Surrogate-model predictions for known or invented materials.

When Fd-3m LaRh2(100) on Fm-3m PbSe(100) is calculated with ML-r2SCAN+rVV10 (remark: this method failed a lab check), the work of separation is 1.90 J/m^2.
We ran ML-r2SCAN+rVV10 on P42/mnm IrO2(100) on Imm2 Cu2GeTe3(121), fit 2 (remark: this method failed a lab check) and found that its work of separation is 1.52 J/m^2.
When YNi2(111) [Fd-3m] covered by Ta4AlC3(0001) [P6_3/mmc] is calculated with ML-r2SCAN+rVV10 (remark: this method failed a lab check), the work of separation is 3.85 J/m^2.
We ran ML-r2SCAN+rVV10 on Fm-3m Ir(100) on P63/mmc Mg(0001) (remark: this method failed a lab check) and found that its work of separation is 4.40 J/m^2.
When KMgH3(110) [Pm-3m] covered by MgF2(110) [P4_2/mnm], fit 2 is calculated with ML-r2SCAN+rVV10 (remark: this method failed a lab check), the work of separation is 1.22 J/m^2.
When Na2Te(111) [Fm-3m] covered by MgCl2(0001) [P-3m1] is calculated with ML-r2SCAN+rVV10 (remark: this method failed a lab check), the work of separation is 0.15 J/m^2.
When WSi2(001) [I4/mmm] covered by MoO2(100) [P4_2/mnm] is calculated with ML-r2SCAN+rVV10 (remark: this method failed a lab check), the work of separation is 2.12 J/m^2.
When AlGaAs2(100) [P-4m2] [zincblende (110)] covered by HfS2(0001) [P-3m1] is calculated with ML-r2SCAN+rVV10 (remark: this method failed a lab check), the work of separation is 0.21 J/m^2.
We ran ML-r2SCAN+rVV10 on La2SiO5(100) [P2_1/c] covered by LuNiSb(110) [F-43m] (remark: this method failed a lab check) and found that its work of separation is 1.25 J/m^2.
We ran ML-r2SCAN+rVV10 on SrZrO3(110) [Pm-3m] covered by NbSe2(0001) [P6_3/mmc] (remark: this method failed a lab check) and found that its work of separation is 0.44 J/m^2.
When HfIr3(111) [Pm-3m] covered by YOF(0001) [R-3m] is calculated with ML-r2SCAN+rVV10 (remark: this method failed a lab check), the work of separation is 0.93 J/m^2.
We ran ML-r2SCAN+rVV10 on Ge2Sb2Te5(0001) [P-3m1] covered by CaO(100) [Fm-3m] (remark: this method failed a lab check) and found that its work of separation is 0.35 J/m^2.
We ran ML-r2SCAN+rVV10 on Pbcn Mo2C(010) on P-43m Cu3TaSe4(110), fit 3 (remark: this method failed a lab check) and found that its work of separation is 1.93 J/m^2.
When GaN(100) [F-43m] covered by ScGe(111) [Cmcm] is calculated with ML-r2SCAN+rVV10 (remark: this method failed a lab check), the work of separation is 3.38 J/m^2.
When ZrCoBi(110) [F-43m] covered by InSb(110) [F-43m] is calculated with ML-r2SCAN+rVV10 (remark: this method failed a lab check), the work of separation is 1.90 J/m^2.
We ran ML-r2SCAN+rVV10 on SiO2(100) [I-42d] covered by TaN(10-11) [P-62m], fit 4 (remark: this method failed a lab check) and found that its work of separation is 2.64 J/m^2.
We ran ML-r2SCAN+rVV10 on Fm-3m Rh(111) on R3m GeTe(11-20) (remark: this method failed a lab check) and found that its work of separation is 2.72 J/m^2.
When InGaSb2(100) [P-4m2] [zincblende (110)] covered by SrHg(100) [Pm-3m] is calculated with ML-r2SCAN+rVV10 (remark: this method failed a lab check), the work of separation is 1.25 J/m^2.
When NbN(100) [Fm-3m] covered by BaTe(100) [Fm-3m] is calculated with ML-r2SCAN+rVV10 (remark: this method failed a lab check), the work of separation is 0.68 J/m^2.
When LaVO4(010) [P2_1/c] covered by MgO2H2(0001) [P-3m1] is calculated with ML-r2SCAN+rVV10 (remark: this method failed a lab check), the work of separation is 0.44 J/m^2.
When SnO(001) [P4/nmm] covered by Ni3Se2(10-11) [R32] is calculated with ML-r2SCAN+rVV10 (remark: this method failed a lab check), the work of separation is 0.60 J/m^2.
When RuS2(100) [Pa-3] covered by Mg3NF3(100) [Pm-3m], fit 2 is calculated with ML-r2SCAN+rVV10 (remark: this method failed a lab check), the work of separation is 0.79 J/m^2.
When ZnGa2O4(100) [Fd-3m] covered by BaO(100) [Fm-3m] is calculated with ML-r2SCAN+rVV10 (remark: this method failed a lab check), the work of separation is 1.57 J/m^2.
We ran ML-r2SCAN+rVV10 on BaNiF6(10-10) [R-3m] covered by SrO(100) [Fm-3m] (remark: this method failed a lab check) and found that its work of separation is 0.82 J/m^2.